Surrogate-model predictions

Within ML-estimated r2SCAN+rVV10, the cubic yttrium dihydride (111)/hexagonal molybdenum phosphide (101̄1) interface is found to have a work per unit area to separate the interface into two free surfaces of 2.49 J/m^2.
gallium(010) on a boron nitride (110) (zinc blende structure) substrate was studied in ML-estimated r2SCAN+rVV10 (remark: this method failed its lab check), where its reversible work per unit area to separate the interface into two free surfaces equals 0.76 J/m^2.
Within ML-estimated r2SCAN+rVV10, Cmcm NbB(010) on I4/mmm Gd2BiO2(001) is found to have a work per unit area to separate the interface into two free surfaces of 3.05 J/m^2.
the trigonal CaCd₂P₂(101̄1)/orthorhombic indium monosulfide (010) interface was studied in ML-estimated r2SCAN+rVV10, where its work per unit area to separate the interface into two free surfaces equals 0.73 J/m^2.
Within ML-estimated r2SCAN+rVV10, the D88 pentatitanium trisilicide (101̄0)/cubic hafnium oxide (110) interface (remark: this method failed a lab check: work of separation) is found to have a work per unit area to separate the interface into two free surfaces of 2.92 J/m^2.
Within ML-estimated r2SCAN+rVV10, the D8m pentavanadium trisilicide (101)/hexagonal Ta₂AlC(0001) interface is found to have a work per unit area to separate the interface into two free surfaces of 4.95 J/m^2.
P63/mmc Ta3AlC2(0001) on Pnnm InS(101) was studied in ML-estimated r2SCAN+rVV10 (remark: this method failed a lab check: work of separation), where its work per unit area to separate the interface into two free surfaces equals 3.02 J/m^2.
Within ML-estimated r2SCAN+rVV10, the cementite-type Cr₃C(001)/face-centered cubic platinum(111) interface is found to have a work per unit area to separate the interface into two free surfaces of 5.78 J/m^2.
the hexagonal rhenium(101̄1)/monoclinic zirconium trisulfide (001) interface was studied in ML-estimated r2SCAN+rVV10 (remark: this method failed a lab check: work of separation), where its work per unit area to separate the interface into two free surfaces equals 2.38 J/m^2.
Within ML-estimated r2SCAN+rVV10, the orthorhombic lanthanum indate (100)/cubic aluminum arsenide (110) interface is found to have a work per unit area to separate the interface into two free surfaces of 1.89 J/m^2.
Pm-3m TbHg(110) on P63/mcm Nb5N6(0001) was studied in ML-estimated r2SCAN+rVV10, where its work per unit area to separate the interface into two free surfaces equals 2.57 J/m^2.
Within ML-estimated r2SCAN+rVV10, the cubic lead telluride (110)/tetragonal InGaP₂(112) [zincblende (110)] interface is found to have a work per unit area to separate the interface into two free surfaces of 0.46 J/m^2.